A fitted model's guesses for real and hypothetical materials (not first-principles results).

ML-r²SCAN run on Sr3B3Mo4Rh3N5 (space group P-3) finished: ħω_p = 2.99 eV
ML-r²SCAN run on Mn7Al2Bi6 (space group No. 12) finished: ħω_p = 3.34 eV
ML-r²SCAN run on SrCaMgAg (space group No. 216) finished: ħω_p = 5.02 eV
ML-r²SCAN run on CoNi3Rh2 (space group No. 12) finished: ħω_p = 5.21 eV